Machine-learning estimates, not calculations

Crystal  Method  Remark  Result
tetragonal CoPt(100)/hexagonal GaN(10-10) stack  ML-estimated r2SCAN+rVV10  this method failed a lab check: work of separation  work of separation per unit area 2.1 J/m^2
hexagonal NbN(10-10)/trigonal Ta₂C(01-11) stack  ML-estimated r2SCAN+rVV10  -  work of separation per unit area 3.7 J/m^2
P63/mcm Hf5Ge3(10-10) on I-42d ZnSiAs2(110)  ML-estimated r2SCAN+rVV10  this method failed a lab check: work of separation  work of separation per unit area 2.6 J/m^2
tetragonal ThSiO₄(110)/tetragonal CaCrO₄(110) stack  ML-estimated r2SCAN+rVV10  -  work of separation per unit area 0.9 J/m^2
hexagonal YSi₂(10-10)/cubic CsCl(100) stack  ML-estimated r2SCAN+rVV10  this method failed a lab check: work of separation  work of separation per unit area 0.4 J/m^2
cubic Li(110)/cubic HoS(100) stack  ML-estimated r2SCAN+rVV10  -  work of separation per unit area 1 J/m^2
Pm-3n W(110) on Pm-3m Ni3Si(100)  ML-estimated r2SCAN+rVV10  -  work of separation per unit area 5.3 J/m^2
hexagonal RhTe(10-10)/cubic Ta₃Al₂C(110) stack  ML-estimated r2SCAN+rVV10  -  work of separation per unit area 2.8 J/m^2
orthorhombic RuB₂(110)/tetragonal BaWO₄(001) stack  ML-estimated r2SCAN+rVV10  this method failed a lab check: work of separation  work of separation per unit area 0.8 J/m^2
cubic ZnAl₂O₄(111)/hexagonal WSe₂(0001) stack  ML-estimated r2SCAN+rVV10  -  work of separation per unit area 0.9 J/m^2
orthorhombic Ru₅Si₃(110)/tetragonal ZnSiAs₂(110) stack  ML-estimated r2SCAN+rVV10  this method failed a lab check: work of separation  work of separation per unit area 2.8 J/m^2
cubic AuZn(111)/hexagonal Ru₇B₃(0001) stack  ML-estimated r2SCAN+rVV10  -  work of separation per unit area 3.6 J/m^2
cubic LaNi₂(111)/cubic NaI(100) stack  ML-estimated r2SCAN+rVV10  this method failed a lab check: work of separation  work of separation per unit area 0.5 J/m^2
cubic OsSi(100)/cubic MgO(100) stack  ML-estimated r2SCAN+rVV10  -  work of separation per unit area 1.2 J/m^2
trigonal IrGe₄(0001)/cubic YB₁₂(111) stack  ML-estimated r2SCAN+rVV10  -  work of separation per unit area 3 J/m^2
trigonal CaMg₂N₂(0001)/tetragonal Ba₂ZnN₂(001) stack  ML-estimated r2SCAN+rVV10  -  work of separation per unit area 0.8 J/m^2
Pnma TiB(001) on I4/mmm Sr4P2O(001)  ML-estimated r2SCAN+rVV10  this method failed a lab check: work of separation  work of separation per unit area 1.7 J/m^2
Ni(001) on NaTaO3(010) (orthorhombic perovskite structure)  ML-estimated r2SCAN+rVV10  this method failed a lab check: a work of adhesion's change between two substrates  interface separation energy 0.8 J/m^2
P6/mmm NdGa2(0001) on P-6m2 GaSe(0001)  ML-estimated r2SCAN+rVV10  this method failed a lab check: work of separation  work of separation per unit area 1.3 J/m^2
trigonal SiO₂(10-10)/orthorhombic InGaN₂(010) [wurtzite (10-10)] stack  ML-estimated r2SCAN+rVV10  -  work of separation per unit area 3 J/m^2
Pm-3m AuZn(110) on P2/c YTaO4(001)  ML-estimated r2SCAN+rVV10  this method failed a lab check: work of separation  work of separation per unit area 0.8 J/m^2